Estimated by a model fitted to DFT

Task: estimate the surrogate HSE06 result for a substitutional sulfur impurity complexed with iron at an interstitial site ($\mathrm{S_{Ge}}$–$\mathrm{Fe_{i}}$) in diamond-cubic germanium.
Answer: binding energy of the complex for n-type limit, E$_F$ = E$_c$ (energy cost of separating the pair) 0.87 eV

Q: What does ML-predicted HSE06 give for Na on Zn's site next to interstitial N in wurtzite ZnO (P63mc)?
A: The binding energy of the complex for neutral pair from neutral constituents (energy cost of separating the pair) is 2.12 eV.

Q: What does surrogate HSE06 give for As on O's site next to Ca on Al's site in alpha-Al2O3 (R-3c)?
A: The binding energy of the complex for $\mathrm{As_{O}}$ (q = +2) + $\mathrm{Ca_{Al}}$ (q = -1) → ($\mathrm{As_{O}}$-$\mathrm{Ca_{Al}}$) (q = +1) (energy cost of separating the pair) is 1.75 eV.

Task: estimate the ML-predicted HSE06 result for Li on Ga's site next to a vacancy of In in CuAu-I ordered InGaAs2 (P-4m2) (an ordered alloy).
Answer: binding energy of the complex for neutral pair from neutral constituents (energy cost of separating the pair) 1.12 eV

Q: What does surrogate HSE06 give for a fluorine dopant on an oxygen site complexed with a rhenium dopant on a silicon site (FO–ReSi) in α-quartz silica (P3$_2$21)?
A: The binding energy of the complex for neutral pair from neutral constituents (energy cost of separating the pair) is 2.33 eV.

Q: What does ML-estimated HSE06 give for a magnesium dopant on a silicon site complexed with chlorine at an interstitial site ($\mathrm{Mg_{Si}}$–$\mathrm{Cl_{i}}$) in 4H-silicon carbide?
A: The binding energy of the complex for $\mathrm{Mg_{Si}}$ (q = -2) + $\mathrm{Cl_{i}}$ (q = +1) → ($\mathrm{Mg_{Si}}$-$\mathrm{Cl_{i}}$) (q = -1) (energy cost of separating the pair) is 1.88 eV.

Task: estimate the estimated HSE06 result for a tungsten dopant on a scandium site complexed with vanadium at an interstitial site in C-type scandium oxide.
Answer: binding energy of the complex for $\mathrm{W_{Sc}}$ (q = -1) + $\mathrm{vanadium_{i}}$ (q = 0) → ($\mathrm{W_{Sc}}$-$\mathrm{vanadium_{i}}$) (q = -1) (energy cost of separating the pair) 1.8 eV

Task: estimate the ML-predicted HSE06 result for a strontium dopant on a gallium site complexed with a zinc dopant on a gallium site (SrGa–ZnGa) in beta-gallium oxide (C2/m).
Answer: binding energy of the complex for neutral pair from neutral constituents (energy cost of separating the pair) 0.56 eV

Q: What does surrogate HSE06 give for a niobium dopant on a gallium site complexed with a zinc dopant on a gallium site (NbGa–ZnGa) in zinc-blende gallium arsenide?
A: The binding energy of the complex for $\mathrm{Nb_{Ga}}$ (q = +2) + $\mathrm{Zn_{Ga}}$ (q = -1) → ($\mathrm{Nb_{Ga}}$-$\mathrm{Zn_{Ga}}$) (q = +1) (energy cost of separating the pair) is 0.57 eV.

Task: estimate the ML-estimated HSE06 result for a lutetium dopant on a hafnium site complexed with carbon at an interstitial site ($\mathrm{Lu_{Hf}}$–$\mathrm{C_{i}}$) in monoclinic hafnium oxide (P2$_1$/c).
Answer: binding energy of the complex for $\mathrm{Lu_{Hf}}$ (q = -1) + $\mathrm{C_{i}}$ (q = +4) → ($\mathrm{Lu_{Hf}}$-$\mathrm{C_{i}}$) (q = +3) (energy cost of separating the pair) 1.21 eV

Q: What does ML-predicted HSE06 give for S on N's site next to interstitial H in beta-Si3N4 (P63/m)?
A: The binding energy of the complex for $\mathrm{S_{N}}$ (q = -1) + $\mathrm{H_{i}}$ (q = -1) → ($\mathrm{S_{N}}$-$\mathrm{H_{i}}$) (q = -2) (energy cost of separating the pair) is 0.15 eV.

Q: What does ML-predicted HSE06 give for an indium dopant on a zirconium site complexed with a niobium dopant on a zirconium site (InZr–NbZr) in monoclinic zirconia (P2$_1$/c)?
A: The binding energy of the complex for $\mathrm{In_{Zr}}$ (q = -1) + $\mathrm{Nb_{Zr}}$ (q = 0) → ($\mathrm{In_{Zr}}$-$\mathrm{Nb_{Zr}}$) (q = -1) (energy cost of separating the pair) is 0.07 eV.